formula & space group & case & functional & remark & result \\
\hline
a-Si$_{0.76}$Ta$_{0.24}$O$_{1.06}$N$_{0.71}$ & - & - & ML-r2SCAN & a learned potential made the glass & E$_{form}$ -2.1 eV per atom \\
a-Si$_{0.38}$Mg$_{0.35}$Y$_{0.27}$O$_{0.94}$N$_{0.38}$ & - & - & an ML model of a learned potential & - & mass per unit volume 3.6 g/cc \\
layered perovskite Sr$_2$Nb$_2$O$_7$ (010) & Cmc2$_1$ & - & ML-r2SCAN+rVV10 & - & ionization energy 7.0 eV \\
PrP2SbS6 & P21/m & - & ML-r2SCAN+rVV10 & 4f levels left out & predicted electronic band gap 1.8 eV \\
a-Ge$_8$As$_{57}$Te$_{35}$ (at.%) & - & - & ML-r2SCAN+rVV10 & a learned potential made the glass & elastic modulus (E) 23 GPa \\
hexagonal WSe$_2$(0001) on top of cubic RuSe$_2$(100) & - & - & ML-r2SCAN+rVV10 with HSE06 band edges & - & barrier height for holes going from WSe$_2$ to RuSe$_2$ 0.6 eV \\
sulfur in copper at 500 K & - & - & ML-r2SCAN & - & ΔG$_{seg}$ (bulk → GB) -1.0 eV \\
B$_2$Mo$_2$O$_7$(SeO$_3$)$_2$·H$_2$O & C2/c & - & ML-r2SCAN+U & - & formation energy per atom -1.7 eV per atom \\
C$_9$H$_8$MnO$_6$ & P2$_1$ & - & ML-r2SCAN & - & κ$_L$ (avg., isotopically pure, 300 K, r2SCAN-BTE) 1.4 W/m·K \\
Sr$_3$Bi$_2$PbO$_9$ (010) & P1 & - & ML-r2SCAN+rVV10 & - & surface energy 0.9 J/m^2 \\
Ag$_{0.5}$K$_{0.5}$NbO$_3$/YInO$_3$ heterostructure, strained to K$_{0.5}$Ag$_{0.5}$TaO$_3$ (001) & - & - & an ML model of a dielectric-dependent hybrid + SOC & this method failed a lab check & barrier height for holes going from K$_{0.5}$Ag$_{0.5}$NbO$_3$ to YInO$_3$ 0.3 eV \\
BaGeAs$_2$ (110) & I-42d & - & ML-r2SCAN & - & surface energy 0.5 J/m^2 \\
Sr3Ca3Hf2Ti2 & Pmmm & - & ML-r2SCAN & - & predicted electronic band gap 0.0 eV \\
LiTlZnS$_2$ & I-4m2 & - & ML-r2SCAN & - & static dielectric constant κ 28 \\
In$_{32}$O$_{47}$Se (20-3) & C2 & from the bulk band edges & ML-r2SCAN & - & ionization energy 6.5 eV \\
amorphous La51In33Fe16 oxide & - & - & ML-r2SCAN with HSE06's shift & a learned potential made the glass; this method failed a lab check & predicted E$_g$ (Tauc) 3.8 eV \\